compound	space group	method	result
hexagonal RbGeAs	P6₃mc	ML-r2SCAN with spin–orbit coupling	conduction spin splitting 4.3 meV
monoclinic PbMn₂O₆	C2/m	ML-r2SCAN	strongest infrared line's intensity 3153 km/mol